Estimates for ideal, clean interfaces

When C2/c BiVO4(11-1) on Fd-3m Si(111) is calculated with surrogate r2SCAN+rVV10, the work of separation per unit area is 1.57 J/m2.